ML estimates for possibly hypothetical materials:

ML-DFT (r2SCAN) predicts that Sm(SO4)Cl [P21/c] (remark: 4f levels left out) has a predicted band gap E_g of 5.29 eV.
ML-r2SCAN+U gives triclinic B1 Mg1 O11 P2 V2 [P1] a predicted band gap E_g of 0.54 eV.
ML-r2SCAN+rVV10 predicts that AlCr3Te6 [P3m1] has a predicted band gap E_g of 0.00 eV.
ML-DFT (r2SCAN) gives La3YCu6Ir2Pt6 [P-3] a predicted band gap E_g of 0.00 eV.